Estimated by a model fitted to DFT

| Compound | Method | Remark | Interfacial work of separation [J/m²] |
|---|---|---|---|
| CoGe2(110) grown on Li2PdO2(001) | surrogate r²SCAN+rVV10 | this method failed a lab check: work of separation | 0.94 |
| Pd7Se2(001) grown on TiO2(112) (I4_1/amd) | surrogate r²SCAN+rVV10 | this method failed a lab check: work of separation | 0.82 |
| NbPd3(112) grown on Rb2S(111) | surrogate r²SCAN+rVV10 | this method failed a lab check: work of separation | 0.63 |
| Pm-3m Ti3AlC(100) on I-4 Zr3Te(100) | surrogate r²SCAN+rVV10 | - | 3.22 |
| HfN(100) grown on Mg3Sb2(0001) | surrogate r²SCAN+rVV10 | this method failed a lab check: work of separation | 1.3 |
| HfSi2(010) grown on PbS(100) | surrogate r²SCAN+rVV10 | this method failed a lab check: work of separation | 1.73 |
| Ti3AlN(100) grown on SrRuO3(010) | surrogate r²SCAN+rVV10 | - | 6.57 |
| GaP(100) grown on Ta2O5(110) | surrogate r²SCAN+rVV10 | - | 0.95 |
| LuMg(110) grown on RbF(100) | surrogate r²SCAN+rVV10 | this method failed a lab check: work of separation | 0.55 |
| K2MgH4(001) grown on RuAl2(001) | surrogate r²SCAN+rVV10 | - | 0.57 |
| P4/mmm PdHg(101) on P21/m TaS3(10-1) | surrogate r²SCAN+rVV10 | - | 0.63 |
| NbIr3(100) grown on Mo3Ga(100) | surrogate r²SCAN+rVV10 | - | 5.03 |